Machine-learning estimates, not calculations

cubic SmRh(100) on top of cubic bismuth ruthenate (110) was studied in estimated r2SCAN+rVV10, where its work of separation equals 4.43 J/m².
cubic silver(111) on top of orthorhombic Ba$_2$ZnBi$_2$(011) was studied in estimated r2SCAN+rVV10 (remark: this method failed a lab check: work of separation), where its work of separation equals 1.19 J/m².
tetragonal bismuth oxyiodide (001) on top of hexagonal silicon nitride (10$\bar{1}$0) was studied in estimated r2SCAN+rVV10, where its work of separation equals 0.44 J/m².
cubic ScRh$_3$(111) on top of cubic niobium(111) was studied in estimated r2SCAN+rVV10, where its work of separation equals 4.46 J/m².
Within estimated r2SCAN+rVV10, P63/mmc Re(10-10) on P-3m1 Er2O2Se(01-11) (remark: this method failed a lab check: work of separation) is found to have a work of separation of 1.51 J/m².
Within estimated r2SCAN+rVV10, P-6m2 WN(0001) on R-3m As(0001) is found to have a work of separation of 2.15 J/m².
orthorhombic diniobium carbide (201) on top of cubic yttrium dihydride (111) was studied in estimated r2SCAN+rVV10, where its work of separation equals 2.49 J/m².
rhombohedral B$_{13}$C$_2$(0001) on top of cubic LaMg(110) was studied in estimated r2SCAN+rVV10, where its work of separation equals 3.26 J/m².
monoclinic cobalt monogermanide (100) on top of rhombohedral aluminum fluoride (01$\bar{1}$2) was studied in estimated r2SCAN+rVV10 (remark: this method failed a lab check: work of separation), where its work of separation equals 0.39 J/m².
Within estimated r2SCAN+rVV10, monoclinic titanium monoxide (001) on top of tetragonal Nb$_3$Si$_2$(111) is found to have a work of separation of 2.96 J/m².
P6/mmm YCu5(0001) on Pnnm FeAs2(101) was studied in estimated r2SCAN+rVV10 (remark: this method failed a lab check: work of separation), where its work of separation equals 2.8 J/m².
tungsten(100) [Im$\bar{3}$m] on top of orthorhombic BiCuS$_2$(001) was studied in estimated r2SCAN+rVV10 (remark: this method failed a lab check: work of separation), where its work of separation equals 3.16 J/m².